Machine-learning estimates for materials that may not exist (not simulated directly)

Calculations on PmScSiO5 [P212121, no. 19] with ML-HSE yield an electronic permittivity of 3.5.